Surrogate-model predictions

Task: estimate the ML-estimated r2SCAN+rVV10 result for a Rb2HgO2(001) [I4/mmm]/ZnF2(110) [P4_2/mnm] stack.
Answer: work per unit area to separate the interface into two free surfaces 0.3 J/m^2

Task: estimate the ML-estimated r2SCAN+rVV10 result for a MgBe2N2(0001) [P-3m1]/La2O3(0001) [P-3m1] stack.
Answer: work per unit area to separate the interface into two free surfaces 0.9 J/m^2

Q: What does ML-estimated r2SCAN+rVV10 give for Ta(110) on N-ended Ti3AlN(001) (antiperovskite structure) (remark: this method has passed no lab check, and failed one on pairs that react)?
A: The reversible work per unit area to separate the interface into two free surfaces is 3.8 J/m^2.

Task: estimate the ML-estimated r2SCAN+rVV10 result for a PtSb(10-10) [P6_3/mmc]/WS2(0001) [P6_3/mmc] stack (remark: this method failed a lab check: work of separation).
Answer: work per unit area to separate the interface into two free surfaces 0.3 J/m^2